# Surrogate-model predictions for real and hypothetical materials

crystal; space group; case; functional; result
iridium palladium boride IrPdB; P2₁/m; (101)-oriented surface; ML-RPBE; adsorption energy of atomic hydrogen at the GGA-RPBE level -0.3 eV
tantalum phosphide Ta₄P₃; R3̄m; (0001)-oriented surface; ML-RPBE; adsorption energy of atomic hydrogen at the GGA-RPBE level -0.6 eV
Pr₃Pt₈Ga₃ intermetallic; C2/m; (201̄)-oriented surface; an ML model of the study of adsorption in HSE06 (starting from r²SCAN's structures); H adsorption energy (HSE06) -0.6 eV
Y₂HfCo intermetallic; Pnma; (100)-oriented surface; ML-RPBE; adsorption energy of atomic carbon at the GGA-RPBE level 1.1 eV
cobalt aluminum silicide Co₂AlSi₄; R3̄m; (0001)-oriented surface; ML-RPBE; adsorption energy of atomic nitrogen at the GGA-RPBE level 0.4 eV
Zn₁₂Al₁₇ intermetallic; I4̄3m; (110)-oriented surface; ML-RPBE; adsorption energy of atomic hydrogen at the GGA-RPBE level 0.1 eV
Y₅Ti₆ intermetallic; Cmmm; (021)-oriented surface; ML-RPBE; adsorption energy of atomic hydrogen at the GGA-RPBE level -0.9 eV
WNi₃ intermetallic; P6₃/mmc; (101̄0)-oriented surface; ML-RPBE; adsorption energy of atomic hydrogen at the GGA-RPBE level -0.6 eV
cerium silicide CeSi; Cmcm; (010)-oriented surface; an ML model of the study of adsorption in HSE06+D4 (starting from r²SCAN's structures); energy of adsorption of sulfur from D4-corrected HSE06 -2.9 eV
Pd7O4; P21212; (001) surface; ML-r2SCAN; r2SCAN E_ad(CO) -1.9 eV
Pd₃SeSb₂; Cmcm; (010)-oriented surface; ML-RPBE; adsorption energy of atomic carbon at the GGA-RPBE level 4.3 eV
Sr₃Pd₃Al₈ intermetallic; Immm; (011)-oriented surface; ML-RPBE; RPBE adsorption energy of OH -1.5 eV
Fe₃Y₄Al intermetallic; Pmmm; (111)-oriented surface; ML-r2SCAN; r²SCAN ΔE_ads(N) -2.4 eV
CO₂; I4₁/amd; (101)-oriented surface; an ML model of the study of adsorption in HSE06+D4 (starting from r²SCAN's structures); energy of adsorption of fluorine from D4-corrected HSE06 2.5 eV
Sc3ZrO; Pm-3m; (100) surface; ML-r2SCAN; r2SCAN E_ad(H₂O) -1.1 eV
SrCa₂TcNi₁₁ intermetallic; R3̄m; (0001)-oriented surface; ML-r2SCAN; r2SCAN E_ad(CO) -2.5 eV